Estimated by a model fitted to DFT

When P4/mmm MnGa(001) on P42/mnm ZnF2(110) is calculated with ML-estimated r²SCAN+rVV10 (remark: this method failed a lab check: work of separation), the work of separation per unit area is 1.53 J m⁻².
We ran ML-estimated r²SCAN+rVV10 on Tl(0001) deposited on SnO₂(110) (remark: this method failed a lab check: a work of adhesion's change between two substrates) and found that its interface separation energy is 1.07 J m⁻².
When the Fd-3m Ge(100)/P2₁/c SrBiO₃(010) interface is calculated with ML-estimated r²SCAN+rVV10, the work of separation per unit area is 1.94 J m⁻².
When the C2/m Ni₃Sn₄(001)/Fm-3m Cu(100) interface is calculated with ML-estimated r²SCAN+rVV10, the work of separation per unit area is 2.44 J m⁻².